ML-r2SCAN+rVV10 gives Pr4As3Te (Cmmm) a bulk elastic modulus of 73 GPa.
ML-r2SCAN with HSE06's shift gives a-K0.56Y0.44Ox (remark: a learned potential made the glass; this method failed a lab check) an estimated optical gap E_opt from Tauc extrapolation of 4.01 eV.
ML-PBEsol gives Mn5Be2Si4Ni5 (No. 123) a shear modulus of 107 GPa.
ML-HSE06+SOC gives InSb/In0.5625Al0.4375P on InP(001) (remark: this method failed a lab check) a barrier height for holes going from InSb to In0.5625Al0.4375P of 1.63 eV.